Surrogate-model predictions

Compound & Method & Remark & Work of separation W_sep [J m-2] \\
\hline
ScRh3(110) [Pm-3m] on top of ErNiSb(110) [F-43m] & ML-r2SCAN+rVV10 & this method failed a lab check: work of separation & 3.3 \\
ScTe(10-10) [P63/mmc] on top of Rb2Se3(110) [Cmc21] & ML-r2SCAN+rVV10 & this method failed a lab check: work of separation & 0.44 \\
BaS(100) [Fm-3m] on top of Na3OCl(110) [Pm-3m] & ML-r2SCAN+rVV10 & - & 0.45 \\
PtIn2(110) [Fm-3m] on top of Cu3Au(100) [Pm-3m] & ML-r2SCAN+rVV10 & - & 2.55 \\
V2AlC(0001) [P63/mmc] on top of SrHg(111) [Pm-3m] & ML-r2SCAN+rVV10 & - & 2.34 \\
Na(110) [Im-3m] on top of ZrB12(110) [Fm-3m] & ML-r2SCAN+rVV10 & - & 1.68 \\
Pt(100) [Fm-3m] on top of Rh2P(100) [Fm-3m] & ML-r2SCAN+rVV10 & - & 5 \\
Ho(10-10) [P63/mmc] on top of HfZrO4(001) [P21] [ferroelectric hafnia (100)] & ML-r2SCAN+rVV10 & this method failed a lab check: work of separation & 2.45 \\
Ta5Si3(110) [I4/mcm] on top of Ti(0001) [P63/mmc] & ML-r2SCAN+rVV10 & - & 5.07 \\
Fm-3m Au(100) on Fm-3m PbSe(111) & ML-r2SCAN+rVV10 & this method failed a lab check: work of separation & 0.72 \\
Co2AlSi2(0001) [P-3m1] on top of SrHg(100) [Pm-3m] & ML-r2SCAN+rVV10 & - & 2.3 \\
NiAl(110) [Pm-3m] on top of TiH2(101) [I4/mmm] & ML-r2SCAN+rVV10 & - & 2.21 \\